Surrogate-model predictions

ML-predicted r2SCAN+rVV10 run on Ag(111)/FeCo(110) stack finished: interface separation energy = 2.9 J m⁻²
ML-predicted r2SCAN+rVV10 run on Fd-3m ZrW2(110) on F-43m CuBr(100) (remark: this method failed a lab check: work of separation) finished: interface separation energy = 2.3 J m⁻²
ML-predicted r2SCAN+rVV10 run on Cu₂CdSiSe₄(110)/SrZn₂As₂(101̄1) stack finished: interface separation energy = 0.4 J m⁻²
ML-predicted r2SCAN+rVV10 run on P6/mmm ZrB2(11-20) on Pm-3n W(100) finished: interface separation energy = 5.1 J m⁻²
ML-predicted r2SCAN+rVV10 run on Be(0001)/Nb₄N₅(100) stack finished: interface separation energy = 2.5 J m⁻²
ML-predicted r2SCAN+rVV10 run on ScPtSb(110)/BP(110) stack finished: interface separation energy = 1.9 J m⁻²
ML-predicted r2SCAN+rVV10 run on NbTe₂(101̄)/LaN(100) stack (remark: this method failed a lab check: work of separation) finished: interface separation energy = 0.6 J m⁻²
ML-predicted r2SCAN+rVV10 run on V(111)/Cu(100) stack finished: interface separation energy = 3.6 J m⁻²
ML-predicted r2SCAN+rVV10 run on CoPt(100)/ScGe(010) stack finished: interface separation energy = 3.9 J m⁻²
ML-predicted r2SCAN+rVV10 run on CuZn(110) deposited on Mo-ended A15-structured Mo₃Si(001) (remark: this method has passed no lab check, and failed one on pairs that react) finished: work of interfacial separation per unit area = 3.1 J m⁻²
ML-predicted r2SCAN+rVV10 run on SrHg(111)/NiSi₂(111) stack finished: interface separation energy = 1.7 J m⁻²
ML-predicted r2SCAN+rVV10 run on TeO₃(0001)/FeP₂(010) stack finished: interface separation energy = 4 J m⁻²
ML-predicted r2SCAN+rVV10 run on tetragonal MoO₂(100)/CaCl₂(010) stack (remark: this method failed a lab check: work of separation) finished: interface separation energy = 0.6 J m⁻²
ML-predicted r2SCAN+rVV10 run on PtO₂(010)/MgWO₄(010) stack finished: interface separation energy = 0.7 J m⁻²
ML-predicted r2SCAN+rVV10 run on HfC(100)/MoSi₂(101) stack finished: interface separation energy = 2.5 J m⁻²
ML-predicted r2SCAN+rVV10 run on Sr₂NI(0001)/Tl₂PtCl₆(111) stack finished: interface separation energy = 0.2 J m⁻²
ML-predicted r2SCAN+rVV10 run on HoS(100)/TiSi₂(001) [Cmcm] stack finished: interface separation energy = 1.5 J m⁻²
ML-predicted r2SCAN+rVV10 run on MgAg(110)/PrBr₃(112̄0) stack (remark: this method failed a lab check: work of separation) finished: interface separation energy = 0.4 J m⁻²
ML-predicted r2SCAN+rVV10 run on Ni₃Ge(110)/Ca₂SiO₄(100) stack (remark: this method failed a lab check: work of separation) finished: interface separation energy = 1.6 J m⁻²
ML-predicted r2SCAN+rVV10 run on WB(001)/Na(100) stack finished: interface separation energy = 1.4 J m⁻²
ML-predicted r2SCAN+rVV10 run on GdScO₃(110)/AlInN₂(010) [wurtzite (10-10)] stack finished: interface separation energy = 1.5 J m⁻²
ML-predicted r2SCAN+rVV10 run on AgI(110)/cubic LaAlO₃(110) stack finished: interface separation energy = 0.5 J m⁻²
ML-predicted r2SCAN+rVV10 run on R-3m Sb(0001) on I4/mmm Ba4As2O(110) (remark: this method failed a lab check: work of separation) finished: interface separation energy = 0.4 J m⁻²
ML-predicted r2SCAN+rVV10 run on TaN(112̄0) [P6̄m2]/Ca₃V₂O₈(201) stack (remark: this method failed a lab check: work of separation) finished: interface separation energy = 2 J m⁻²
ML-predicted r2SCAN+rVV10 run on Fm-3m YP(100) on P63/mmc MoSe2(0001) (remark: this method failed a lab check: work of separation) finished: interface separation energy = 0.5 J m⁻²
ML-predicted r2SCAN+rVV10 run on LaZn(110)/TbMg(110) stack finished: interface separation energy = 2 J m⁻²
ML-predicted r2SCAN+rVV10 run on TmAu(111)/CaCN₂(112̄0) stack (remark: this method failed a lab check: work of separation) finished: interface separation energy = 1.1 J m⁻²
ML-predicted r2SCAN+rVV10 run on Li₂O(111)/Ba₂ZnO₃(010) stack finished: interface separation energy = 0.5 J m⁻²
ML-predicted r2SCAN+rVV10 run on F-43m BAs(111)A on Pbam Pb3O4(110) finished: interface separation energy = 1.7 J m⁻²
ML-predicted r2SCAN+rVV10 run on Li(110)/TiSi₂(010) [Fddd] stack finished: interface separation energy = 1.8 J m⁻²
ML-predicted r2SCAN+rVV10 run on Na(100)/ScN(100) stack (remark: this method failed a lab check: work of separation) finished: interface separation energy = 0.5 J m⁻²
ML-predicted r2SCAN+rVV10 run on ScRh₃(110)/cubic CdSe(110) stack (remark: this method failed a lab check: work of separation) finished: interface separation energy = 2 J m⁻²